crystal  functional  free energy of grain boundary segregation [eV]
W host with Nb solute at T = 600 K  ML-r2SCAN meta-GGA  -0.33
Cu host with In solute at T = 900 K  ML-r2SCAN meta-GGA  -0.54